## Zr5Si3 deposited on β-Ga2O3(001)
ML-r2SCAN results
specific interface energy γi: -1.99 J/m2

## MgZn3TeS3 (P3m1)
ML-r2SCAN+rVV10 results
modulus of rigidity (G): 26.7 GPa

## HfO2–Y2O3–Ta2O5 glass (75.8 mol% HfO2, 14.9 mol% Y2O3, 9.3 mol% Ta2O5)
ML-r2SCAN+rVV10 results
remark: a learned potential made the glass
formation energy per atom: -3.67 eV/atom

## monoclinic La2GeTe4 (C2/m), F substituting for Te (F_{Te}), at the allowed chemical potentials that minimize its formation energy
ML-r2SCAN+rVV10 with HSE06 band edges results
remark: further charges may be stable
midgap formation energy: 1.22 eV

## CaMnAsF (P4/nmm)
ML-r2SCAN and HSE06 results
static dielectric constant ε0: 14.6

## GaAs/Al0.75Ga0.25As0.5P0.5 on GaAs(001)
ML-HSE06 with spin–orbit coupling results
remark: this method failed a lab check
valence band offset ΔEv (positive if lower in Al0.75Ga0.25As0.5P0.5): 0.60 eV

## (0001)-oriented rhombohedral iridium pernitride surface (R-3m)
an ML model of the study of adsorption in HSE06+D4 (starting from r2SCAN's structures) results
H adsorption energy (HSE06+D4): -1.20 eV

## In2ScGe (Fm-3m)
ML-r2SCAN results
bare plasma frequency ωpl: 6.60 eV

## a-Hf0.7Sr0.3O1.7/GaN interface
ML-r2SCAN with hybrid band edges results
remark: a learned potential made the glass; this method failed a lab check
conduction band offset ΔEc (positive if lower in GaN): 1.97 eV

## a-SiO2/a-HfO2 interface with V–Y oxide interlayer (cation ratio 50:50)
ML-r2SCAN results
remark: a learned potential made the glass; this method failed a lab check; the HfO2 is largely crystalline
threshold voltage shift ΔVth: -0.237 V

## Zn(10-10)/1L PtSe2 contact
ML-r2SCAN+rVV10 with HSE06 band edges results
remark: this method failed a lab check
Schottky barrier to the conduction band: 0.74 eV

## 2L-NbPtTe4
ML-r2SCAN+rVV10 results
remark: this method failed a lab check
interfacial work of separation: 0.375 J/m2